Estimates for ideal, clean interfaces

* Pm3̄m BaNbO₃ (111)/R3̄c Cr₂O₃ (0001) junction: surrogate r2SCAN+rVV10 (remark: this method failed a lab check: work of separation) work of separation 3.25 J/m²
* Fd3̄m LaRu₂ (100)/Pm3̄m TbZn (100) junction: surrogate r2SCAN+rVV10 work of separation 3.56 J/m²
* Pm3̄m ZrIr₃ (100)/I4̄ Ni₃P (100) junction: surrogate r2SCAN+rVV10 work of separation 4.25 J/m²
* Cmcm VB (010)/Im3̄m Na (100) junction: surrogate r2SCAN+rVV10 work of separation 1.06 J/m²
* Cmcm HfTe5(010) on Fm-3m Co2FeAl(111): surrogate r2SCAN+rVV10 work of separation 1.76 J/m²
* Pnma NiGe (001)/Fm3̄m Ca (100) junction: surrogate r2SCAN+rVV10 work of separation 2.17 J/m²
* Pm-3n Mo3Ge(111) on Fm-3m AgBr(111): surrogate r2SCAN+rVV10 (remark: this method failed a lab check: work of separation) work of separation 2.31 J/m²
* Pm3̄m SrTl (100)/Pm3̄m MgAu (111) junction: surrogate r2SCAN+rVV10 work of separation 1.88 J/m²
* P3̄1c Ti₃O (101̄0)/R3̄m Sr₃P₂O₈ (0001) junction: surrogate r2SCAN+rVV10 (remark: this method failed a lab check: work of separation) work of separation 1.07 J/m²
* Pnma BaI2(001) on Fm-3m BaF2(111): surrogate r2SCAN+rVV10 work of separation 0.35 J/m²
* P4/mmm CoPt(101) on Fm-3m Pt(111): surrogate r2SCAN+rVV10 work of separation 3.8 J/m²
* P6/mmm ZrB₂ (101̄1)/Fm3̄m Co (110) junction: surrogate r2SCAN+rVV10 work of separation 3.53 J/m²